compound; symmetry; method; remark; r2SCAN gap without the coupling [eV]
Rb3SrSn2Br3F6; #8; ML-r2SCAN; -; 3.42
Rb2Pt(CN)4; #74; ML-r2SCAN; -; 2.63
MgHgZn2S4 (magnesium mercury zinc sulfide); #121; ML-r2SCAN; -; 2.06
BaFeDySbO6; P-1; ML-r2SCAN; 4f levels left out; 1.30
NaW2O5(SbO4); P212121; ML-r2SCAN; -; 2.56
Rb5NaO2Te; P4/mmm; ML-r2SCAN; -; 1.02
KAgS (potassium silver sulfide); #63; ML-r2SCAN; -; 2.46
GaS2 (gallium sulfide); #46; ML-r2SCAN; -; 1.59
LiY(CN2)2; P21/m; ML-r2SCAN; -; 3.53
Rb2PdBr3Cl; #38; ML-r2SCAN; -; 1.48
BaLa2O4 (barium lanthanum oxide); #74; ML-r2SCAN; -; 3.37
Ba2SrRe6O24 (barium strontium rhenium oxide); #15; ML-r2SCAN; -; 4.08
HC(NH2)2SnCl3; #38; ML-r2SCAN; -; 1.71
CsKSc6S10 (cesium potassium scandium sulfide); #91; ML-r2SCAN; -; 1.92
Rb2TlBiBr6; Fm-3m; ML-r2SCAN; -; 1.98
Ca5Al2C2N8; #60; ML-r2SCAN; -; 3.19
Hf3MgMn4Te3Se8; Cmc21; ML-r2SCAN; -; 0.96
AgZnGaF6 (silver zinc gallium fluoride); #163; ML-r2SCAN; -; 2.52
TiPdSi (titanium palladium silicide); #216; ML-r2SCAN; -; 0.80
C4H12N2S2Mn; #15; ML-r2SCAN; -; 2.53
ordered Cs2Te0.5S0.5; #123; ML-r2SCAN; -; 2.18
MnCdIn2Sn3Br12; #9; ML-r2SCAN; -; 2.23
C16H14N2O3V2; #2; ML-r2SCAN; -; 2.18
H24Pb3C21N8O11; #15; ML-r2SCAN; -; 3.38